However they are worded, all statements below give machine-learned estimates of the named method's results, not calculations or measurements. Some random noise has been added.

According to surrogate r2SCAN, the film-substrate work of separation (including relaxation, with the impurity remaining on the surface where it is more stable) for the Sb(0001)/monazite-type LaPO4(010) interface with 7.0e14 atoms/cm² of C (remark: not checked against measurements) equals about 0.01 J/m².
With the surrogate r2SCAN+rVV10 functional, the film-substrate work of separation (including relaxation, with the impurity remaining on the surface where it is more stable) for Na(110)/CrB-type TaB(111) with 1.40 ML of F between film and substrate (remark: this method has passed no lab check, and failed one on pairs that react) works out to about 0.8 J/m².
When NiAl(110)/C40-type VSi2(11-21) with C at 1/2 monolayer coverage between film and substrate (remark: not checked against measurements) is treated with surrogate r2SCAN, the work of adhesion (energy per area to part the interface into relaxed surfaces, leaving the impurity where the energy is lower) is 1.73 J/m2.
The surrogate r2SCAN number for the film-substrate work of separation (including relaxation, with the impurity remaining on the surface where it is more stable) of Ca(001) on B-ended aluminium diboride-type ZrB2(0001) with Cl at a dose of 6.7e14 cm^-2 between them (remark: not checked against measurements) is about 2.8 J/m2.
Result for a film of La(001) on B-ended aluminium diboride-type TiB2(0001) with N at a dose of 9.5e14 cm^-2 at the interface (remark: not checked against measurements), surrogate r2SCAN level, separation energy per unit area (after relaxation, impurity kept on the side that minimizes the energy): 1.1 J/m2.
The surrogate r2SCAN+rVV10 value of the interfacial work of separation for the Al(111)/HfSi2(101) (C49 structure) interface with 0.80 ML of Mn (remark: this method has passed no lab check, and failed one on pairs that react) is 4.6 J/m².
When the Al(001)/corundum-type Al2O3(0001) boundary decorated with C at 9.2 atoms per nm² (remark: this method failed a lab check: a work of adhesion's change between two substrates) is treated with surrogate r2SCAN+rVV10, the relaxed film-substrate work of separation is 0.77 J/m2.
Within surrogate r2SCAN, the work of separation for a film of Sr(111) on TiAl-ended Ti3AlC(001) (antiperovskite structure) with Cl at a dose of 1.1e15 cm^-2 at the interface (remark: not checked against measurements) comes to 0.5 J/m2.
